Machine-learning estimates, not calculations

With surrogate r2SCAN+rVV10, we obtain for HfB2 (0001) (P6/mmm) deposited on KLaO2 (10-14) (R-3m) (remark: this method failed a lab check: work of separation) a work of separation (WoS) of 1 J m⁻². Calculations on Zr(0001) on TaSi2(0001) (C40 structure) with surrogate r2SCAN+rVV10 (remark: this method has passed no lab check, and failed one on pairs that react) yield an interfacial cleavage energy of 4.4 J m⁻². Calculations on the interface between Ca (111) and PbWO4 (001) with surrogate r2SCAN+rVV10 (remark: this method failed a lab check: a work of adhesion's change between two substrates) yield an interfacial cleavage energy of 1.5 J m⁻². With surrogate r2SCAN+rVV10, we obtain for Ta2C (10-10) (P-3m1) deposited on Nb2C (201) (Pnma) a work of separation (WoS) of 6.2 J m⁻². Calculations on CoGe2 (201) (Cmce) deposited on AlP (110) (F-43m) with surrogate r2SCAN+rVV10 (remark: this method failed a lab check: work of separation) yield a work of separation (WoS) of 1.3 J m⁻². Calculations on P-62m TaN(10-10) on Pm-3m LaZn(110) with surrogate r2SCAN+rVV10 yield a work of separation (WoS) of 3.8 J m⁻². Calculations on Sm (0001) (P63/mmc) deposited on Ir (111) (Fm-3m) with surrogate r2SCAN+rVV10 yield a work of separation (WoS) of 4.4 J m⁻². With surrogate r2SCAN+rVV10, we obtain for Ba3SnO (100) (Pm-3m) deposited on Gd3NbO7 (010) (Cmcm) (remark: this method failed a lab check: work of separation) a work of separation (WoS) of 1.6 J m⁻². Calculations on SrY2O4 (101) (Pnma) deposited on CdP2 (010) (Pna21) with surrogate r2SCAN+rVV10 yield a work of separation (WoS) of 0.6 J m⁻². Calculations on ScNi2 (110) (Fd-3m) deposited on Ni3Sn4 (001) (C2/m) with surrogate r2SCAN+rVV10 yield a work of separation (WoS) of 3.2 J m⁻². With surrogate r2SCAN+rVV10, we obtain for TiW (100) (Fd-3m) [bcc (100)] deposited on SrNiF6 (11-20) (R-3m) (remark: this method failed a lab check: work of separation) a work of separation (WoS) of 5.2 J m⁻². Calculations on the interface between Mg (0001) and MoSi2 (001) with surrogate r2SCAN+rVV10 (remark: this method has passed no lab check, and failed one on pairs that react) yield an interfacial cleavage energy of 2 J m⁻².